Estimates, from a fitted model

# ML-estimated transverse sound velocity v_T [km/s]
K3HgBr3Cl = 1.4
Cd0.9Mg0.1 = 1.5
Hg0.94Hf0.06I = 1.0
Ni3Sn7SeS3Te9 = 1.7
PdSTe = 1.8
Zr3SiAlO = 4.0
Cu1.11Mn0.891Ni0.009As0.99 = 2.1
NiCd2O4 = 2.5
Ba3Cr2(SiO4)3 = 3.3
Lu4Zr3O12 = 3.4
Ca0.8La0.2FeAs2 = 2.8
NbMo2 (Fd-3m, no. 227) = 2.6
Na3Ca3InAs4 = 2.6